Properties predicted by machine learning for possibly hypothetical materials (not simulated directly):

When amorphous Sr74Fe26 oxide is calculated with ML-r²SCAN (remark: a learned potential made the glass), the dielectric constant κ (static) is 13.4.
When a-Ge₀.₆₅In₀.₃₅O₁.₈₂₅ is calculated with ML-r²SCAN (remark: a learned potential made the glass), the dielectric constant κ (static) is 10.4.
When a-Ta₀.₇₉W₀.₁₈P₀.₀₃O₂.₅₉ is calculated with ML-r²SCAN (remark: a learned potential made the glass), the dielectric constant κ (static) is 17.1.
We ran ML-r²SCAN on a-B₀.₄₇Hf₀.₄₄Nb₀.₀₉O₁.₈₁ (remark: a learned potential made the glass) and found that its dielectric constant κ (static) is 11.2.